Estimates, from a fitted model

compound | ML-estimated incompressibility [GPa]
EuAg9P4S15 is 43.2
Al0.8Co6.0672Cu0.2528W0.88 is 214
GaHS2 is 32.4
B5LiO8 is 59
Au0.58Pd0.42Te2 is 49.8
Y2FeO4 is 142
Fe(SiW)2 is 262
Tl2Sn3S6 is 24.9
Cs3La2Br9 (R-3c, rhombohedral) is 14.0
V4Ga2O13 is 53
LaNaO2 is 78
NaCdF3 is 57
Ta2Sn is 173
NaCr(SiS3)2 is 36.7
Li2Sn2O3 is 35.4
Cd2GeRu2S4O20 is 55